Properties predicted by machine learning for real and hypothetical materials (not simulated directly).

With ML-r2SCAN+rVV10 with HSE06 band edges, we obtain for Fm-3m CaF2(111) on P42/mnm Bi2MgO6(100) a valence-band edge of CaF<sub>2</sub> above that of Bi<sub>2</sub>MgO<sub>6</sub> of -1.69 eV.
Calculations on the (11-23) surface of Ni6NbMo2SbO17 (R3) (from the bulk band edges) with ML-HSE06 yield an ionization potential (IP) of 8.00 eV.
Calculations on the Sc<sub>3</sub>InN(110)/Ti(10-11) interface with ML-r2SCAN+rVV10 (remark: this method failed a lab check) yield a work of interfacial separation of 2.98 J/m².
Calculations on amorphous Ga-In-Si-O (cation ratio Ga:In:Si = 62:21:17) with ML-r2SCAN+rVV10 (remark: a learned potential made the glass) yield a density of 5.04 g/cm3.
Calculations on MnPd<sub>2</sub>Cu (Fm-3m, No. 225) with ML-r2SCAN yield a bare plasma frequency ω<sub>pl</sub> of 5.25 eV.
Calculations on triclinic La6NiRhIn2 (#2) with ML-r2SCAN yield a bare plasma frequency ω<sub>pl</sub> of 2.19 eV.
Calculations on amorphous gallium-germanium-tellurium (33 at.% Ga, 21 at.% Ge and 46 at.% Te) with ML-r2SCAN+rVV10 (remark: a learned potential made the glass) yield an elastic modulus of 38.5 GPa.
Calculations on MgNiSnGe<sub>2</sub> (I4mm, No. 107) with ML-HSE06 yield a predicted band-gap energy of 0.00 eV.